These calculated values have been blurred a little, so none is exact

When vacancy-assisted diffusion of substitutional aluminum on copper sites in Cu is calculated with approximate r2SCAN, the 3D migration barrier is 1.17 eV.

When vanadium migration by the interstitial mechanism in TiO2 in I41/amd (anatase, charge +5) is calculated with approximate r2SCAN, the 3D migration barrier is 1.67 eV.

We ran approximate HSE06 on diffusion of interstitial tin in BN in P63/mmc (hexagonal, q=0, unpaired electrons: 2) and found that its migration energy for two-dimensional diffusion in the (0 0 1) plane is 0.23 eV.

When diffusion of interstitial arsenic in Si2N2O in Cmc21 (orthorhombic, q=+1) is calculated with approximate r2SCAN (remark: At the highest saddle the closed shell isn't the lowest electronic state; If the spin changes on the way, to 2 unpaired electrons, the barrier in r2SCAN could be as low as 0.53 eV; If the spin changes on the way, to 2 unpaired electrons, the barrier in HSE06 could be as low as 0.58 eV), the Em along [0 0 1] is 1.27 eV.

When vacancy-assisted diffusion of substitutional silicon on zirconium sites in ZrN in Fm-3m (rock-salt) is calculated with approximate r2SCAN (remark: The lowest form has the vacancy as far from the guest as the definition allows, so they may repel, and be kept together only by the definition), the 3D migration barrier is 2.47 eV.

We ran approximate r2SCAN on In migration by the interstitial mechanism in Y3Al5O12 in Ia-3d (garnet, charge +3) and found that its 3D migration barrier is 0.98 eV.

We ran approximate r2SCAN on diffusion of interstitial nitrogen in HfSiO4 in I41/amd (zircon-type, q=+3) and found that its 3D migration barrier is 2.39 eV.

When vacancy-assisted diffusion of substitutional boron on carbon sites in SiC in P63mc (4H, q=+1) is calculated with approximate r2SCAN, the migration energy for two-dimensional diffusion in the (0 0 1) plane is 5.17 eV.

When diffusion of interstitial cobalt in MgO (q=0, unpaired electrons: 1) is calculated with approximate r2SCAN, the 3D migration barrier is 0.03 eV.

We ran approximate r2SCAN on Hf migration by the interstitial mechanism in CaF2 in Fm-3m (fluorite-type, charge +4) (remark: 3 of the search's elastic bands or relaxations gave no result, which could hide a lower path; In r2SCAN a form with the displaced host atom further from the guest, or the host further rearranged, lies up to 0.7 eV below the lowest compact form; The r2SCAN search in 324 sites also met a path whose top is at only about 2.3 eV) and found that its 3D migration barrier is 2.41 eV.

When vacancy-assisted diffusion of substitutional aluminum on gallium sites in GaP (q=-3) is calculated with approximate r2SCAN, the 3D migration barrier is 2.13 eV.

We ran approximate r2SCAN on diffusion of interstitial calcium in Al2O3 in R-3c (corundum, q=+2) and found that its 3D migration barrier is 3.25 eV.

We ran approximate r2SCAN on Cl migration by the vacancy mechanism in ZnS in F-43m (zinc-blende, on S's site, paired with a vacancy of S, charge +1) and found that its 3D migration barrier is 2.64 eV.

We ran approximate r2SCAN on N migration by the vacancy mechanism in HfO2 in Pca21 (polar orthorhombic, on O's site, paired with a vacancy of O, charge -1) (remark: The program warned of excitonic_instability at the lowest form or on the highest hop, so an electronic state may not be the lowest; At the highest saddle the closed shell isn't the lowest electronic state; If the spin changes on the way, to 2 unpaired electrons, the barrier in HSE06 could be as low as 3.03 eV) and found that its Em along [0 0 1] is 2.91 eV.

We ran approximate r2SCAN on diffusion of interstitial iron in ZnTe (q=+1, unpaired electrons: 3) (remark: The search reached its limit of time before it had tried every likely hop, so a lower path is likelier than usual) and found that its 3D migration barrier is 0.57 eV.

When vacancy-assisted diffusion of substitutional carbon on nitrogen sites in AlN (q=0) is calculated with approximate HSE06, the migration energy for two-dimensional diffusion in the (0 0 1) plane is 4.72 eV.

We ran approximate r2SCAN on vacancy-assisted diffusion of substitutional niobium on tantalum sites in TaC in Fm-3m (rock-salt) and found that its 3D migration barrier is 4.93 eV.

We ran approximate r2SCAN on diffusion of interstitial fluorine in TaLiO3 in R3c (rhombohedral, q=-1) and found that its 3D migration barrier is 0.85 eV.

We ran approximate r2SCAN on diffusion of interstitial hydrogen in GaAs (q=+1) and found that its 3D migration barrier is 1.01 eV.

When diffusion of interstitial chlorine in WS2 in P63/mmc (bulk 2H, q=+1) is calculated with approximate r2SCAN, the migration energy for two-dimensional diffusion in the (0 0 1) plane is 0.02 eV.

When diffusion of interstitial sulfur in SnO2 in P42/mnm (rutile, q=+2) is calculated with approximate r2SCAN, the Em along [0 0 1] is 1.82 eV.

When vanadium migration by the vacancy mechanism in Ta in Im-3m (bcc, on Ta's site, paired with a vacancy of Ta) is calculated with approximate r2SCAN, the 3D migration barrier is 0.86 eV.

We ran approximate r2SCAN on diffusion of interstitial potassium in La2O3 in P-3m1 (hexagonal, q=+1) and found that its migration energy for two-dimensional diffusion in the (0 0 1) plane is 1.4 eV.

We ran approximate r2SCAN on vacancy-assisted diffusion of substitutional antimony on arsenic sites in AlAs (q=-1) and found that its 3D migration barrier is 2.35 eV.